Surrogate-model predictions

At the ML-predicted HSE06 level, the nearest-neighbour pair of Au on the C sublattice and C on the Si sublattice in 4H-SiC in P63mc shows a stabilization energy of the pair in Au_C(+1) + C_Si(0) → Au_C–C_Si(+1) of 2.02 eV.